compound, symmetry, case, functional, remark, result
Ta11Ti11Co2Si8, P-1, -, ML-r²SCAN, -, shear modulus G 101 GPa
Fe(110)/NiSi(011) (MnP structure) interface, -, -, ML-r2SCAN+rVV10, this method failed a lab check, interfacial work of separation 3.77 J/m2
Mg3Be4Te7, #156, "(10-12) surface, from the bulk band edges", ML-HSE06, -, ionization energy 5.51 eV
C7H5MgNI5, #14, -, ML-r2SCAN+rVV10, -, E_f -0.16 eV per atom
Mg7Rh2In2, #71, -, ML-r²SCAN, -, plasma frequency 4.66 eV
interface between TiZn2 and AlGaSb2(110), -, -, ML-r²SCAN, -, interface energy per unit area 0.79 J/m2
TiSc2O4Br, #156, -, ML-HSE06, -, electronic part of the relative permittivity (εel) 4.38
V3W3Si2, #25, (100) surface, an ML model of the study of adsorption in HSE06+D4 (starting from r2SCAN's structures), -, E_ads of CO (HSE06+D4) -2.82 eV
interface between Lu and c-BN(001), -, -, ML-r2SCAN with HSE06 band edges, this method failed a lab check, n-type barrier height 3.40 eV
GeS2, Fdd2, Se on Ge's site, ML-r2SCAN+rVV10 with HSE06 band edges, further charges may be stable, charge-state transition level (-1/0) referenced to the VBM 2.43 eV
BiV3O9, #121, "Bi self-interstitial, in the growth regime where the defect forms most readily", ML-r2SCAN with HSE06 band edges, further charges may be stable, midgap formation energy 0.01 eV
Sr4Mn3O10, #64, "Vac_Sr migration, ion charge: 2, path: the easiest", ML-HSE06 on a learned potential's paths, -, diffusion barrier 1.80 eV